Estimates for ideal, clean interfaces

Task: estimate the estimated r2SCAN+rVV10 result for Bi₂Ru₂O₇(111) with a NbIr(101) overlayer.
Answer: separation work 3.2 J/m²